ML-DD-RSH-CAM gives a Ta_Sn center in tin(II) sulfide [Pnma, no. 62] (remark: further charges may be stable) a (0/+1) defect level above the top of the valence band of 0.87 eV.